Values estimated by a neural network for known or invented materials

Within ML-r2SCAN and HSE06, trigonal HgBiNaF6 (P3, No. 143) is found to have a static relative permittivity of 20.7. Within ML-DFT (r2SCAN), triclinic Ga2InV2TaO9 (P-1, No. 2) is found to have a static relative permittivity of 18.5. Within ML-r2SCAN and r2SCAN+rVV10, trigonal Mg2SrAs2 (P-3m1, No. 164) is found to have a static relative permittivity of 13.0. monoclinic SnSr3CuO6 (P21, No. 4) was studied in ML-DFT (r2SCAN), where its static relative permittivity equals 13.4. Within ML-DFT (r2SCAN), Ca2AgO2F (R-3m) is found to have a static relative permittivity of 8.6. Within ML-DFT (r2SCAN), ThAs8O18 (C2/c) is found to have a static relative permittivity of 10.0. tetragonal MnRbSb (P4/nmm, No. 129) was studied in ML-r2SCAN+rVV10 and PBEsol+U, where its static relative permittivity equals 11.0. Within ML-PBEsol+U, monoclinic InSc3Nd2Cl6O30 (Cm, No. 8) is found to have a static relative permittivity of 8.3.